| Formula | Symmetry | Case | Functional | Remark | Result |
|---|---|---|---|---|---|
| ScPt3 in contact with F-terminated diamond (111) | - | - | ML-r²SCAN with HSE06 band edges | this method failed a lab check | electron barrier 0.8 eV |
| In0.125Ga0.875Sb–GaP heterointerface, (001) orientation, at the in-plane lattice constant of In0.1875Al0.8125Sb | - | - | ML-HSE06 + SOC | this method failed a lab check | electron barrier from the first layer into the second -0.5 eV |
| RbLi(NO3)2 | I-42d | (100) surface | ML-DFT-r2SCAN | - | ionization potential 6.9 eV |
| Si0.45Sr0.44Ta0.11O1.615 glass | - | - | ML-DFT-r2SCAN | a learned potential made the glass | formation energy -3.1 eV/atom |